Estimates, from a fitted model

# ML-estimated band gap [eV]
NaInAg4GeS6: 2.04
Rb$_{0.6}$Tl$_{1.4}$S: 1.62
KMn$_{0.3}$Zn$_{0.7}$F$_{3}$: 6.05
CoBi$_{2}$PbS$_{5}$: 0.70
Li$_{0.36}$Na$_{0.64}$AsSe$_{2}$: 1.67
Ba$_{2}$Cd$_{0.6}$Mg$_{0.4}$P$_{2}$: 1.30
PrFeS3 (praseodymium iron sulfide): 0.69
Si0.21Ge0.79: 0.94
Rb$_{4}$P$_{4}$Bi$_{2}$Se$_{15}$Pd$_{2}$: 1.40
SrGa$_{2}$SnSe$_{6}$: 2.04
NaFe$_{3}$O$_{4}$: 0.98
In$_{2}$Se$_{3.25}$Te$_{0.75}$Zn: 1.71
RbDySe2 (space group I4/mcm): 3.04
Hf$_{0.97}$Cu$_{0.03}$S$_{2}$: 1.98
TiCoBi: 0.77
CuAl$_{0.32}$Ga$_{0.68}$Te$_{2}$: 1.47